Sc8Ti4In3SnN6 (Fm-3m) | ML-r2SCAN, from the Fermi surface | direction-averaged plasma frequency 1.97 eV
Y3Pt2Zn4 (C2/m) | ML-DFT-r2SCAN | intraband plasma frequency 4.23 eV
La3Y9Sc12Zn4Ga36 (P4/mmm) | ML-DFT-r2SCAN | intraband plasma frequency 2.90 eV
Sc6AsS3 (P21/m) | ML-DFT-r2SCAN | intraband plasma frequency 1.69 eV
Mg3ZnSi2 (Ibam) | ML-DFT-r2SCAN | intraband plasma frequency 2.66 eV
Ni12IrIn3 (Pmmm) | ML-DFT-r2SCAN | intraband plasma frequency 3.34 eV
Ca2RhSi2 (C2/m) | ML-DFT-r2SCAN | intraband plasma frequency 2.90 eV
Ti4AuSbN2 (P-6m2) | ML-DFT-r2SCAN | intraband plasma frequency 3.57 eV